Calculated results with some random noise added

Q: What does approximate HSE06 hybrid DFT give for a C dopant on an O site neighboring a Li interstitial defect in monoclinic hafnia?
A: The (−1/0) CTL above the VBM is 2.31 eV.